These calculated values have been blurred a little, so none is exact.

This section concerns Pt in Co at 900 K, whose segregation energy at the most favorable site in approximate r2SCAN is -0.82 eV.
Q: What is the approximate r2SCAN segregation energy at the most favorable site for copper containing dissolved barium at 650 kelvin? A: -3.02 eV.
The approximate r2SCAN value of the segregation energy at the most favorable site for Ge in Ta at 650 K is -1.80 eV.
For tantalum containing dissolved nickel at 700 kelvin, we find the approximate r2SCAN segregation energy at the most favorable site to be -1.4 eV.
Note that the approximate r2SCAN segregation energy at the most favorable site for Ti in Ta at 900 K is -0.44 eV.
